Crystal; Symmetry; System; Method; Remark; Result
amorphous As11Ge10Se45S34; -; -; ML-HSE06; a learned potential made the glass; estimated E_g (without band tails) 2.6 eV
CdC₆O₄N₂H₂; P2₁/c; -; ML-r²SCAN+rVV10; -; effective mass of a hole (m*_h) 6 mₑ
a-Si₀.₆₄Ta₀.₃₆O₁.₂₅₄N₀.₆₁₈; -; -; ML-r2SCAN; a learned potential made the glass; formation energy -2.2 eV/atom
scandium cobalt germanide (ScCoGe); Pnma; -; ML-HSE06; -; estimated E_g 0.0 eV
SrGa₂O₇B₂; R-3c; -; ML-HSE06; -; high-frequency dielectric constant 2.5
dimolybdenum carbide (101)/trinickel phosphide (100) interface, coincidence cell 4; -; -; ML-r²SCAN+rVV10; this method failed a lab check; ideal work of separation 4.3 J/m2
barium yttrium fluoride (BaYF₆); P-1; -; ML-r2SCAN; -; effective mass of a hole (m*_h) 9 mₑ
C₁₆H₂₀Cl₂N₄Al₄; C2; -; ML-r²SCAN+rVV10; -; CBM effective mass 7 mₑ
RhRbSbO₆; P312; -; ML-r2SCAN; -; effective mass of a hole (m*_h) 6 mₑ
LuBiO4; P21/c; -; ML-r2SCAN; -; electronic dielectric permittivity ε_el (r2SCAN meta-GGA) 5.6
Al₂SiO₅; Cmcm; -; ML-r2SCAN; -; electronic dielectric permittivity ε_el (r2SCAN meta-GGA) 3.0
a-Si₀.₆₉Al₀.₃₁O₁.₅₀₇N₀.₂₂₅; -; -; ML-r²SCAN+rVV10; a learned potential made the glass; formation energy -2.7 eV/atom
Sb(0001) on LaScO3(010) (orthorhombic perovskite structure); -; -; ML-r²SCAN+rVV10; this method failed a lab check; ideal work of separation 0.8 J/m2
Ac3Y3N2; R-3m; -; ML-r2SCAN; -; G 26 GPa
a-Ge₄₅Sb₂₀Se₂₉S₆; -; -; ML-HSE06; a learned potential made the glass; estimated E_g (without band tails) 1.5 eV
Mg₂CaSbAs; P3m1; -; ML-HSE06; -; high-frequency dielectric constant 8
Fm-3m TiN(100) on F-43m CdTe(110); -; -; ML-r²SCAN+rVV10 with HSE06 band edges; this method failed a lab check; Schottky barrier Φ_n 0.2 eV
Sn₂Zn₂As₃P; C2; Al replacing Sn (Al_Sn); ML-r²SCAN+rVV10 with HSE06 band edges; further charges may be stable; (0/-) charge transition level above the VBM 0.0 eV
Nb3Cd on amorphous ZrO2; -; -; ML-r2SCAN; "a learned potential made the glass; this method failed a lab check"; eWF 3.9 eV
NiCu4O5; C2/m; -; ML-r2SCAN; -; enthalpy of formation -0.8 eV/atom
tantalum manganese niobium carbide (Ta₃Mn₅Nb₂C₅); P4/mmm; neutral C vacancy (V_C), at the C-rich extreme; ML-r2SCAN; -; formation enthalpy 0.9 eV
Mg3In4; R-3; (8-3-52) surface; ML-r²SCAN+rVV10; -; work function Φ 3.9 eV
hafnium tin sulfide (HfSnS₃); Pnma; N replacing S (N_S); ML-r²SCAN+rVV10 with HSE06 band edges; further charges may be stable; (0/-) charge transition level above the VBM 0.1 eV
ZnGeAs₂ (zinc germanium arsenide); Pca2₁; Ge-on-Zn antisite (Ge_Zn); ML-DD-RSH-CAM; further charges may be stable; (+/0) charge transition level above the VBM 1.0 eV